KNaTaOF5 [Pna21], at 300 K | ML-r2SCAN meta-GGA | median lifetime (heat carriers) 4.9 ps